Estimates for ideal, clean interfaces

At the estimated r2SCAN+rVV10 level, a film of cubic YP(100) on cubic Si(111) (remark: this method failed a lab check: work of separation) shows an interface separation energy of 1.36 J/m2.

At the estimated r2SCAN+rVV10 level, a film of cubic TiN(100) on hexagonal Hf2S(10-10) shows an interface separation energy of 0.95 J/m2.

According to estimated r2SCAN+rVV10, P63/mmc Ru(0001) on Fd-3m ZnAl2S4(110) (remark: this method failed a lab check: work of separation) has an interface separation energy of 1.79 J/m2.

According to estimated r2SCAN+rVV10, P63/mmc V2AlC(0001) on P4/mmm BaNb4O6(001) has an interface separation energy of 2.4 J/m2.

According to estimated r2SCAN+rVV10, a film of rhombohedral KHoS2(10-14) on monoclinic BaBiO3(111) has an interface separation energy of 0.98 J/m2.

At the estimated r2SCAN+rVV10 level, a film of Pb(001) on CaWO4(112) (remark: this method failed a lab check: a work of adhesion's change between two substrates) shows a work of interfacial separation per unit area of 0.38 J/m2.

According to estimated r2SCAN+rVV10, a film of cubic VTc(100) on cubic K2SnCl6(100) (remark: this method failed a lab check: work of separation) has an interface separation energy of 0.73 J/m2.

According to estimated r2SCAN+rVV10, a film of cubic Mo(100) on cubic ThN(100) has an interface separation energy of 3.07 J/m2.